Approximate values from a learned model for materials that may not exist (not first-principles results)

[an ML model of a dielectric-dependent hybrid with spin–orbit coupling] Y0.5Bi0.5InO3/PbHf0.75Sn0.25O3 on PbHfO3(001) (remark: this method failed a lab check): CBM of PbHf₀.₇₅Sn₀.₂₅O₃ relative to Y₀.₅Bi₀.₅InO₃ = -0.64 eV
[an ML model of a dielectric-dependent hybrid with spin–orbit coupling] LaAlₓSc₁₋ₓO₃ (x = 0.75)/PbTiO₃, pseudomorphic on SrHf₀.₂₅Ti₀.₇₅O₃(001) (remark: this method failed a lab check): CBM of PbTiO₃ relative to LaAl₀.₇₅Sc₀.₂₅O₃ = -2.52 eV
[an ML model of a dielectric-dependent hybrid with spin–orbit coupling] β-Al₁.₅In₀.₂₅Ga₀.₂₅O₃/β-Al₀.₇₅In₀.₅Ga₀.₇₅O₃, pseudomorphic on β-Al₀.₅Ga₁.₅O₃(010) (remark: this method failed a lab check): CBM of β-Al₀.₇₅In₀.₅Ga₀.₇₅O₃ relative to β-Al₁.₅In₀.₂₅Ga₀.₂₅O₃ = -1.08 eV
[an ML model of a dielectric-dependent hybrid with spin–orbit coupling] BaHfₓTi₁₋ₓO₃ (x = 0.5)/SrSnO₃, pseudomorphic on BaHf₀.₅Ti₀.₅O₃(001) (remark: this method failed a lab check): CBM of SrSnO₃ relative to BaHf₀.₅Ti₀.₅O₃ = -0.67 eV
[an ML model of a dielectric-dependent hybrid with spin–orbit coupling] BaHfₓSn₁₋ₓO₃ (x = 0.25)/SrHfO₃, pseudomorphic on Ba₀.₅Ca₀.₅ZrO₃(001) (remark: this method failed a lab check): CBM of SrHfO₃ relative to BaHf₀.₂₅Sn₀.₇₅O₃ = 1.91 eV
[an ML model of a dielectric-dependent hybrid with spin–orbit coupling] CaTiO3/SrTiO3 on SrTiO3(001) (remark: this method failed a lab check): CBM of SrTiO₃ relative to CaTiO₃ = -0.19 eV
[an ML model of a dielectric-dependent hybrid with spin–orbit coupling] β-AlInₓGa₁₋ₓO₃ (x = 0.25)/β-Al₁.₅In₀.₂₅Ga₀.₂₅O₃, pseudomorphic on β-Ga₂O₃(010) (remark: this method failed a lab check): CBM of β-Al₁.₅In₀.₂₅Ga₀.₂₅O₃ relative to β-AlIn₀.₂₅Ga₀.₇₅O₃ = 0.35 eV
[an ML model of a dielectric-dependent hybrid with spin–orbit coupling] PbHfO₃/PbHfₓSn₁₋ₓO₃ (x = 0.5), pseudomorphic on K₀.₅Na₀.₅NbO₃(001) (remark: this method failed a lab check): CBM of PbHf₀.₅Sn₀.₅O₃ relative to PbHfO₃ = -0.04 eV
[an ML model of a dielectric-dependent hybrid with spin–orbit coupling] KNbO₃/Sr₀.₅Pb₀.₅Hf₀.₂₅Ti₀.₇₅O₃, pseudomorphic on CaSn₀.₂₅Ti₀.₇₅O₃(001) (remark: this method failed a lab check): CBM of Sr₀.₅Pb₀.₅Hf₀.₂₅Ti₀.₇₅O₃ relative to KNbO₃ = 0.75 eV
[an ML model of a dielectric-dependent hybrid with spin–orbit coupling] LaAlₓSc₁₋ₓO₃ (x = 0.75)/SrHfO₃, pseudomorphic on SrHfO₃(001) (remark: this method failed a lab check): CBM of SrHfO₃ relative to LaAl₀.₇₅Sc₀.₂₅O₃ = 0.13 eV
[an ML model of a dielectric-dependent hybrid with spin–orbit coupling] NaTaₓNb₁₋ₓO₃ (x = 0.25)/BiInO₃, pseudomorphic on GdScO₃(001) (remark: this method failed a lab check): CBM of BiInO₃ relative to NaTa₀.₂₅Nb₀.₇₅O₃ = 0.97 eV
[an ML model of a dielectric-dependent hybrid with spin–orbit coupling] LaAlO₃/KNbₓSb₁₋ₓO₃ (x = 0.75), pseudomorphic on PbHfO₃(001) (remark: this method failed a lab check): CBM of KNb₀.₇₅Sb₀.₂₅O₃ relative to LaAlO₃ = -2.10 eV
[an ML model of a dielectric-dependent hybrid with spin–orbit coupling] KTaO₃/PbHfO₃, pseudomorphic on KTaO₃(001) (remark: this method failed a lab check): CBM of PbHfO₃ relative to KTaO₃ = 0.16 eV
[an ML model of a dielectric-dependent hybrid with spin–orbit coupling] La0.5Y0.5Al0.5In0.5O3/AgTa0.5Sb0.5O3 on PbZr0.25Ge0.75O3(001) (remark: this method failed a lab check): CBM of AgTa₀.₅Sb₀.₅O₃ relative to La₀.₅Y₀.₅Al₀.₅In₀.₅O₃ = -2.09 eV
[an ML model of a dielectric-dependent hybrid with spin–orbit coupling] β-Al0.75Ga1.25O3/β-AlGaO3 on β-Ga2O3(010) (remark: this method failed a lab check): CBM of β-AlGaO₃ relative to β-Al₀.₇₅Ga₁.₂₅O₃ = 0.31 eV
[an ML model of a dielectric-dependent hybrid with spin–orbit coupling] SrZrₓTi₁₋ₓO₃ (x = 0.5)/LaScO₃, pseudomorphic on BaSn₀.₅Ge₀.₅O₃(001) (remark: this method failed a lab check): CBM of LaScO₃ relative to SrZr₀.₅Ti₀.₅O₃ = 1.75 eV
[an ML model of a dielectric-dependent hybrid with spin–orbit coupling] CaSnO3/BiGa0.5In0.5O3 on LaScO3(001) (remark: this method failed a lab check): CBM of BiGa₀.₅In₀.₅O₃ relative to CaSnO₃ = 0.36 eV
[an ML model of a dielectric-dependent hybrid with spin–orbit coupling] BiGaₓSc₁₋ₓO₃ (x = 0.75)/PbZrO₃, pseudomorphic on K₀.₅Ag₀.₅Ta₀.₇₅Sb₀.₂₅O₃(001) (remark: this method failed a lab check): CBM of PbZrO₃ relative to BiGa₀.₇₅Sc₀.₂₅O₃ = 0.05 eV
[an ML model of a dielectric-dependent hybrid with spin–orbit coupling] BaₓSr₁₋ₓHfO₃ (x = 0.5)/LaAlₓSc₁₋ₓO₃ (x = 0.75), pseudomorphic on SrTiO₃(001) (remark: this method failed a lab check): CBM of LaAl₀.₇₅Sc₀.₂₅O₃ relative to Ba₀.₅Sr₀.₅HfO₃ = 0.51 eV
[an ML model of a dielectric-dependent hybrid with spin–orbit coupling] PbHf0.75Ge0.25O3/La0.5Y0.5ScO3 on NdScO3(001) (remark: this method failed a lab check): CBM of La₀.₅Y₀.₅ScO₃ relative to PbHf₀.₇₅Ge₀.₂₅O₃ = 2.24 eV
[an ML model of a dielectric-dependent hybrid with spin–orbit coupling] SrSnₓTi₁₋ₓO₃ (x = 0.25)/BaSnₓTi₁₋ₓO₃ (x = 0.5), pseudomorphic on Sr₀.₅Pb₀.₅TiO₃(001) (remark: this method failed a lab check): CBM of BaSn₀.₅Ti₀.₅O₃ relative to SrSn₀.₂₅Ti₀.₇₅O₃ = 1.08 eV
[an ML model of a dielectric-dependent hybrid with spin–orbit coupling] β-(AlₓGa₁₋ₓ)₂O₃ (x = 0.625)/β-Ga₂O₃, pseudomorphic on β-Al₀.₂₅Ga₁.₇₅O₃(−201) (remark: this method failed a lab check): CBM of β-Ga₂O₃ relative to β-Al₁.₂₅Ga₀.₇₅O₃ = -1.06 eV
[an ML model of a dielectric-dependent hybrid with spin–orbit coupling] β-Al₀.₅In₀.₂₅Ga₁.₂₅O₃/β-Al₁.₅In₀.₂₅Ga₀.₂₅O₃, pseudomorphic on β-Al₂O₃(010) (remark: this method failed a lab check): CBM of β-Al₁.₅In₀.₂₅Ga₀.₂₅O₃ relative to β-Al₀.₅In₀.₂₅Ga₁.₂₅O₃ = 0.81 eV
[an ML model of a dielectric-dependent hybrid with spin–orbit coupling] SrSnO₃/SrTiO₃, pseudomorphic on KSb₀.₅Nb₀.₅O₃(001) (remark: this method failed a lab check): CBM of SrTiO₃ relative to SrSnO₃ = -0.14 eV